Q: What does ML-RPBE give for the (0001) facet of InTi₃N₂ [P6₃/mmc, no. 194]?
A: The E_ads(C) from RPBE is 1.2 eV.

Q: What does ML-r2SCAN give for the (111) facet of LaCu₆O₈ [Fm-3m, no. 225]?
A: The CH₃ adsorption energy (r2SCAN) is -0.2 eV.